Estimates, from a fitted model

Columns: ML-estimated a-axis lattice constant [Å]; ML-estimated incompressibility [GPa]
W2Tl3AgO8 (space group P6_3mc) is 8.57 38
LiNbIn0.01Se0.6O2.4 (space group R3c) is 5.260 90
Na0.75Co0.25Ni0.75O2 (space group P6_3/mmc) is 4.259 90
GaSrBO3F2 (space group P6_3/m) is 4.799 80
Cu0.03Ti0.97C0.98 (space group Fm-3m) is 4.516 240
Sc5.4Ce0.6IrTe2 (space group P-62m) is 8.66 74
KCo2Si2 (space group I4/mmm) is 3.906 47
Lu2Sr3O5H2 (space group I4/mmm) is 4.030 100
Gd0.7Y0.3VO4 (space group I41/amd) is 7.21 120
Ta2PRh (space group F-43m) is 7.56 250
ScHfSb (space group P4/nmm) is 4.045 90
PtCoAgSe4 (space group Fd-3m) is 10.19 79
IrBiTm (space group F-43m) is 7.14 120
ScFeZn4O7 (space group P63/mmc) is 3.916 170
C15 Os2Ce is 7.53 190
Au2MgCe2 (space group P4/mbm) is 7.87 63
Ga12Ru4Sr (space group Im-3) is 7.67 110
Li0.17Ag0.83InSe2 (space group I-42d) is 6.50 43
GaBaLa3S7 (space group P6_3) is 10.25 60
BaGaGeF (space group P3m1) is 4.293 55
RbCdSiO3F (space group P-6m2) is 5.199 74
CuIn2 (space group Fd-3m) is 6.81 74
Hg0.03Bi3.97Se3 (space group R-3m) is 4.200 45
TiMgF6 (space group R-3m) is 6.121 44
Y3CoAlS7 (space group P63) is 9.63 70
Mg2GdSbS6 (space group Fm-3m) is 8.15 57
GaSr2PO6 (space group Fm-3m) is 7.00 180
Pt2Be (space group I4/mmm) is 3.270 240
PdNiIn (space group P6_3/mmc) is 4.352 140
VHoBa2O6 (space group Fm-3m) is 8.59 130
FeHf6LaCsBr18 (space group P-31c) is 9.87 22
Hf0.8Zr0.2 (space group P6_3/mmc) is 3.521 100